| crystal | space group | system | theory | surface formation energy [J/m²] |
|---|---|---|---|---|
| Fr<sub>2</sub>AgYBr<sub>4</sub>Cl<sub>2</sub>(116) surface | I4/mmm, no. 139 | - | ML-r²SCAN+rVV10 | 0.30 |
| Sc<sub>6</sub>MnPt(221) surface | Pm-3, no. 200 | - | ML-r2SCAN | 1.38 |
| La<sub>2</sub>RhCu<sub>2</sub>(021) surface | Cmcm, no. 63 | - | ML-r2SCAN | 0.91 |
| Mg<sub>4</sub>Zr<sub>2</sub>Ni<sub>3</sub>Pt<sub>3</sub>(001) surface | P4mm, no. 99 | - | ML-r2SCAN | 1.35 |
| SrRh<sub>3</sub>As<sub>2</sub>(001) surface | C2/m, no. 12 | - | ML-r2SCAN | 1.16 |
| NaFeP2O6F2 | P21/c | (311) surface | ML-r²SCAN+U | 0.60 |
| Zn<sub>2</sub>AuInO<sub>4</sub>(0001) surface | P-6m2, no. 187 | - | ML-r2SCAN | 1.30 |
| WSb<sub>2</sub>O<sub>6</sub>(102) surface | Pc, no. 7 | - | ML-r2SCAN | 0.55 |
| LiY<sub>3</sub>Cu<sub>5</sub>Bi<sub>2</sub>(021) surface | Cm, no. 8 | - | ML-r2SCAN | 1.01 |
| Y<sub>6</sub>Zn<sub>2</sub>In(103) surface | Immm, no. 71 | - | ML-r2SCAN | 1.16 |
| SrSc<sub>2</sub>Hf<sub>4</sub>S<sub>12</sub>(001) surface | C2/m, no. 12 | - | ML-r2SCAN | 0.33 |
| CsTl<sub>3</sub>Sn<sub>4</sub>TeS<sub>5</sub>(20-1) surface | P2<sub>1</sub>, no. 4 | - | ML-r²SCAN+rVV10 | 0.29 |
| W2FeNi6 | C2/m | (310) surface | ML-r2SCAN | 2.66 |
| Hf<sub>2</sub>Al(210) surface | Pnma, no. 62 | - | ML-r²SCAN+rVV10 | 2.15 |
| CuHgSnPO2 | C2221 | (010) surface | ML-r2SCAN | 0.30 |
| TbMoO4Cl | C2/m | (31-2) surface | ML-r²SCAN+rVV10 | 0.58 |